| Formula | Space group | Functional | Result |
|---|---|---|---|
| HfZrNbSn intermetallic | Amm2, no. 38 | ML-r2SCAN, quasi-harmonic to first order | r2SCAN-calculated average linear thermal expansivity at T = 300 K 7.8 ×10⁻⁶ K⁻¹ |
| Ta2GaCo6Au intermetallic | P4/mmm, no. 123 | ML-DFT-r2SCAN | α_V/3 at 300 K 9.5 ×10⁻⁶ K⁻¹ |